Estimated by a model fitted to DFT

- film of cubic SrTl(100) on CrSi2-type TaGe2(10-10): ML-predicted r²SCAN+rVV10 work of separation 2.05 J/m²
- Cmcm ScGe2(021) on Fm-3m ZrN(100): ML-predicted r²SCAN+rVV10 work of separation 1.85 J/m²
- film of cubic LaMg(111) on orthorhombic WTe2(001): ML-predicted r²SCAN+rVV10 work of separation 1.28 J/m²
- film of rhombohedral Pd20Te7(11-20) on antifluorite Na2O(111): ML-predicted r²SCAN+rVV10 (remark: this method failed a lab check: work of separation) work of separation 0.74 J/m²
- film of monoclinic ScNbO4(110) on HfO2(010) [Pbca]: ML-predicted r²SCAN+rVV10 work of separation 1.86 J/m²
- P6/mmm YB2(10-11) on P4mm BaTiO3(110): ML-predicted r²SCAN+rVV10 (remark: this method failed a lab check: work of separation) work of separation 1.53 J/m²
- P-4m2 Ga2AsP(112) [zincblende (110)] on Pnma GdScO3(100): ML-predicted r²SCAN+rVV10 work of separation 1.46 J/m²
- film of trigonal Ag2F(10-10) on orthorhombic RuP2(101): ML-predicted r²SCAN+rVV10 (remark: this method failed a lab check: work of separation) work of separation 1.79 J/m²
- film of hexagonal Ti2AlC(0001) on β-Ta2N(10-10): ML-predicted r²SCAN+rVV10 work of separation 4.23 J/m²
- film of hexagonal PtSn(10-10) on orthorhombic Sr3Sn2O7(100): ML-predicted r²SCAN+rVV10 (remark: this method failed a lab check: work of separation) work of separation 1.21 J/m²
- Fd-3m Mg2GeO4(111) on P63/mmc Al5C3N(0001): ML-predicted r²SCAN+rVV10 work of separation 1.81 J/m²
- film of body-centered cubic Na(110) on cubic LaPb3(100): ML-predicted r²SCAN+rVV10 work of separation 1.04 J/m²
- film of rhombohedral NiS(02-21) on orthorhombic MoP2(111): ML-predicted r²SCAN+rVV10 work of separation 2 J/m²
- film of α-Co2Si(001) on cubic CrN(100): ML-predicted r²SCAN+rVV10 (remark: this method failed a lab check: work of separation) work of separation 2.06 J/m²
- F-43m BeSe(111)A on R-3m Cs2O(0001): ML-predicted r²SCAN+rVV10 work of separation 0.43 J/m²
- Pm-3m SrMg(111) on P-3m1 Tm2O2S(0001): ML-predicted r²SCAN+rVV10 (remark: this method failed a lab check: work of separation) work of separation 1.55 J/m²
- Fm-3m Ba2MgWO6(110) on Pnma LaGaO3(001): ML-predicted r²SCAN+rVV10 work of separation 1.12 J/m²
- film of hexagonal TaS2(0001) on cubic FeNi3(110): ML-predicted r²SCAN+rVV10 work of separation 2.17 J/m²
- Ca(001)/V-ended VB2(0001) stack: ML-predicted r²SCAN+rVV10 (remark: this method has passed no lab check, and failed one on pairs that react) work of separation 1.95 J/m²
- film of face-centered cubic Rh(111) on cubic LaTe(100): ML-predicted r²SCAN+rVV10 work of separation 2.67 J/m²
- film of hexagonal HfB2(11-20) on cubic Nb3Sn(100): ML-predicted r²SCAN+rVV10 work of separation 4.75 J/m²
- film of tetragonal BaNb7O9(001) on hexagonal MoN(10-10): ML-predicted r²SCAN+rVV10 work of separation 1.92 J/m²
- Cmce CoGe2(111) on I4/mcm W2B(211): ML-predicted r²SCAN+rVV10 work of separation 3.52 J/m²
- film of cubic PdCu3(111) on rhombohedral Fe2O3(0001): ML-predicted r²SCAN+rVV10 (remark: this method failed a lab check: work of separation) work of separation 1.77 J/m²